# Neural-network predictions for known or invented materials

ML-HSE06 with spin–orbit coupling run on interface of CdSe with ZnxCd1−xTe (x = 0.75) on a (001) Zn0.125Mg0.875Se substrate (remark: this method failed a lab check) finished: electron barrier from the first layer into the second = 1.32 eV
ML-r2SCAN+rVV10 with HSE06 band edges run on Ag(001) on Al-terminated LiAlO2(101) finished: electron barrier = 3.25 eV
ML-r2SCAN run on LuW2TaPbC3 (R-3m, No. 166), (0001) facet finished: surface energy = 0.22 J/m²
ML-r2SCAN with HSE06 band edges run on ZrAl3/Ge(100) interface (remark: this method failed a lab check) finished: electron barrier = 0.42 eV
ML-HSE06 run on AsSbTe glass (atomic ratio As:Sb:Te = 29:19:52) (remark: a learned potential made the glass) finished: predicted gap without tail states = 1.26 eV
ML-r2SCAN run on Sc5Ni4Zn (P4/mmm, No. 123) finished: bulk modulus = 107 GPa
ML-r2SCAN+rVV10 with HSE06 band edges run on P-3m1 BaMg2Sb2(0001) on Cmcm BaPdS2(110) finished: valence offset (film less substrate) = 0.93 eV
ML-r2SCAN+rVV10 with HSE06 band edges run on P4/mmm TiAl(110)/F-43m CdTe(110) (remark: this method failed a lab check) finished: electron barrier = 0.01 eV